Surrogate-model predictions

ML-hybrid DFT (HSE06) predicts that a Li–Al defect pair (Li_i–Al_O) in corundum (Al2O3) has an association energy (neutral pair from neutral constituents, positive if bound) of 4.39 eV. ML-predicted hybrid DFT (HSE06) gives a Ti–Ba defect pair (Ti_Be–Ba_Be) in wurtzite BeO an association energy ((Ba_Be-Ti_Be)⁴⁻ formed from Ba_Be²⁻ + Ti_Be²⁻, positive if bound) of 0.28 eV. ML-estimated hybrid DFT (HSE06) predicts that a H–Ti defect pair (H_i–Ti_Hf) in monoclinic HfO2 has an association energy (neutral pair from neutral constituents, positive if bound) of 2.28 eV. surrogate hybrid DFT (HSE06) gives Nb on Sc's site next to interstitial Ni in cubic Sc2O3 (Ia-3) an association energy ((Nb_Sc-Ni_i)⁰ formed from Nb_Sc⁰ + Ni_i⁰, positive if bound) of 0.64 eV. ML-predicted hybrid DFT (HSE06) predicts that Y on C's site next to interstitial N in 4H-SiC (P63mc) has an association energy ((Y_C-N_i)²⁻ formed from Y_C⁻ + N_i⁻, positive if bound) of 0.1 eV. surrogate hybrid DFT (HSE06) predicts that the complex formed by an interstitial vanadium atom and Si-site C in α-quartz O2Si (P3221) (remark: shallow levels aren't counted) has an E(0/-) - E_VBM of 6.18 eV. ML-predicted hybrid DFT (HSE06) gives a Sn–La defect pair (Sn_Ti–La_Ti) in anatase O2Ti (I41/amd) an association energy ((La_Ti-Sn_Ti)⁻ formed from La_Ti⁻ + Sn_Ti⁰, positive if bound) of -0.05 eV. ML-hybrid DFT (HSE06) predicts that In on Ca's site next to K on Ca's site in CaF2 (Fm-3m) has an association energy ((In_Ca-K_Ca)⁰ formed from In_Ca⁺ + K_Ca⁻, positive if bound) of 0.62 eV. surrogate hybrid DFT (HSE06) gives a Cu–Re defect pair (Cu_i–Re_Mo) in 2H-MoS2 an association energy ((Re_Mo-Cu_i)²⁺ formed from Re_Mo⁺ + Cu_i⁺, positive if bound) of -0.39 eV. ML-predicted hybrid DFT (HSE06) predicts that Sn on Zn's site next to Ti on Zn's site in wurtzite ZnO (P63mc) has an association energy (neutral pair from neutral constituents, positive if bound) of 0.16 eV. estimated hybrid DFT (HSE06) gives an Y–Cl defect pair (Y_Al–Cl_N) in wurtzite AlN (P63mc) an association energy (neutral pair from neutral constituents, positive if bound) of 0.4 eV. ML-estimated hybrid DFT (HSE06) predicts that a Ni–Mo defect pair (Ni_i–Mo_Zr) in monoclinic O2Zr has an association energy ((Mo_Zr-Ni_i)⁻ formed from Mo_Zr⁻ + Ni_i⁰, positive if bound) of 0.51 eV. ML-predicted hybrid DFT (HSE06) predicts that a Li–Lu defect pair (Li_i–Lu_Si) in sinoite (N2OSi2) has an association energy (neutral pair from neutral constituents, positive if bound) of 5.72 eV. ML-predicted hybrid DFT (HSE06) predicts that a N–Cl defect pair (N_O–Cl_O) in B1 MgO has an association energy ((Cl_O-N_O)⁰ formed from Cl_O⁺ + N_O⁻, positive if bound) of 0.48 eV. estimated hybrid DFT (HSE06) predicts that a Co–C defect pair (Co_i–C_Si) in Si-I has an association energy (Fermi level at the valence band maximum, positive if bound) of -0.11 eV. estimated DFT (r2SCAN) gives interstitial Ge (Ge_i) diffusion in β-N4Si3 (P63/m) (q = +4) a migration barrier of 0.55 eV. ML-estimated hybrid DFT (HSE06) gives a Si–P defect pair (Si_Zr–P_Zr) in ordered Hf0.5Zr0.5O2 (Pc) (alloy with ordered site occupancy) an association energy (neutral pair from neutral constituents, positive if bound) of 0.68 eV. estimated hybrid DFT (HSE06) predicts that I on Se's site next to interstitial Na in zinc-blende ZnSe (F-43m) has an association energy ((I_Se-Na_i)⁰ formed from I_Se⁺ + Na_i⁺ + 2 e⁻, positive if bound) of -0.21 eV. ML-estimated hybrid DFT (HSE06) predicts that a vacancy–Si defect pair (V_O–Si_Sn) in rutile O2Sn has an association energy ((Si_Sn-V_O)²⁺ formed from Si_Sn⁰ + V_O²⁺, positive if bound) of 0.85 eV. ML-estimated hybrid DFT (HSE06) gives a S–K defect pair (S_As–K_Ga) in zinc-blende AsGa (F-43m) an association energy ((K_Ga-S_As)⁰ formed from K_Ga⁻ + S_As⁺, positive if bound) of 1.1 eV. estimated hybrid DFT (HSE06) predicts that interstitial nickel complexed with a zinc dopant on a boron site in hexagonal BN (remark: shallow levels aren't counted) has an E(0/-) - E_VBM of 3.66 eV. ML-hybrid DFT (HSE06) predicts that a F–N defect pair (F_i–N_O) in hexagonal La2O3 has an association energy ((N_O-F_i)²⁺ formed from N_O³⁺ + F_i⁻, positive if bound) of 1.37 eV. ML-predicted hybrid DFT (HSE06) gives Ge on Ga's site next to interstitial vanadium (V, which isn't a vacancy) in wurtzite GaN (P63mc) an association energy (Fermi level at the valence band maximum, positive if bound) of -1.47 eV. ML-predicted hybrid DFT (HSE06) gives a Ni–La defect pair (Ni_i–La_Ga) in cubic GaP (remark: shallow levels aren't counted) an E(+/0) - E_VBM of 0.58 eV. ML-predicted hybrid DFT (HSE06) predicts that In on Ge's site next to S on O's site in alpha-quartz GeO2 (P3121) has an association energy ((In_Ge-S_O)⁺ formed from In_Ge⁻ + S_O²⁺, positive if bound) of 2.36 eV. surrogate hybrid DFT (HSE06) predicts that Sr on Zn's site next to Ta on Zn's site in InGaZnO4 (P2/m) (an ordered alloy) (remark: shallow levels aren't counted) has an E(3+/2+) - E_VBM of 2.45 eV.